monoclinic NaWSi2O7 in #4; ML-r2SCAN+U; hole mass: 9.4 m_e
amorphous Ni37Zn53Nb10; ML-DFT-r2SCAN (remark: a learned potential made the glass); formation energy: -0.08 eV/atom
hexagonal CaRu4In6 in #187, (11-20) surface; ML-DFT-r2SCAN; work function: 4.05 eV
Hg(UO2)2(SeO4)3 in C2; ML-r2SCAN+rVV10; hole mass: 8.5 m_e
interface of Ga0.875Al0.125Sb with GaSb0.8125As0.1875 grown on GaSb(110); ML-HSE06 with spin–orbit coupling (remark: this method failed a lab check); electron barrier from the first layer into the second: -0.40 eV
NaLa2SbO6 in R-3; ML-r2SCAN+D4; static dielectric constant: 22.1
amorphous 62HfO2-25ZrO2-13SiO2 (mol%); ML-r2SCAN+rVV10 (remark: a learned potential made the glass); formation energy: -3.61 eV/atom
cubic CdF2(111) covered by B32 LiGa(100); ML-r2SCAN+rVV10 with HSE06 band edges (remark: this method failed a lab check); electron barrier: 0.11 eV